compound; space group; system; theory; remark; result
1L MoTe2/In(101) interface; -; -; ML-r2SCAN+rVV10; -; work per unit area to rigidly separate the interface 0.45 J m⁻²
B4As3P; P-1; -; ML-DFT-HSE06; -; predicted band gap 1.61 eV
LaPt2Zn5; Immm; -; ML-DFT-r2SCAN; -; bulk modulus B 95 GPa
Sc2Pd3In; R-3m; (10-14)-oriented surface; ML-DFT-r2SCAN; -; γ_surf 1.30 J m⁻²
LuMg(100)/SiC(110) (F-43m) interface; -; -; ML-r2SCAN+rVV10 with HSE06 band edges; this method failed a lab check; n-type barrier height 0.66 eV
amorphous Ge20S80; -; -; ML-DFT-HSE06; a learned potential made the glass; predicted band gap (tail states excluded) 3.21 eV
NaLi2Th8Pd2Si4Cl5; R-3m; -; ML-DFT-HSE06; -; predicted band gap 0.00 eV
Mn9Po3Sb5; P1; -; ML-DFT-r2SCAN; -; electrical resistivity at 300 K 111 μΩ·cm
Ba4FeCoSb2O12; P-3m1; -; ML-r2SCAN+U and HSE06; -; electronic part of the relative permittivity (ε_el) 4.66
Er3MgIn3PdO12; P4mm; -; ML-DFT-r2SCAN; -; direction-averaged coefficient of linear thermal expansion (CLTE) at 300 K 7.0 10⁻⁶/K
NbGa3(001)/In2Si2O7(110) interface; -; -; ML-r2SCAN+rVV10 with HSE06 band edges; this method failed a lab check; n-type barrier height 0.58 eV
a-W–P–C–H (26 at.% W, 11 at.% P, 34 at.% C and 29 at.% H, 1.457 g/cc); -; -; ML-DFT-r2SCAN; a learned potential made the glass; low-frequency dielectric constant 10.1
amorphous Ta40Ti33Ge21Si6 oxide; -; -; ML-DFT-r2SCAN; a learned potential made the glass; low-frequency dielectric constant 15.7
4H SiC(0001)B/ZnGeO3(0001) junction; -; -; ML-r2SCAN+rVV10 with HSE06 band edges; -; valence band offset ΔE_v (positive if lower in ZnGeO3) 3.33 eV
PbWSbO6; P312; -; ML-r2SCAN and HSE06; -; ε_s 25.0
PrN(100)/CrCl3(0001) junction; -; -; ML-r2SCAN+rVV10 with HSE06 band edges; 4f levels left out; valence band offset ΔE_v (positive if lower in CrCl3) 2.63 eV